Au4ZrLa2Si3 in P-4m2 by ML-r2SCAN → volume-specific absorption cross-section σ_abs/V of a small sphere in H₂O (400–700 nm) 14.4 μm²/μm³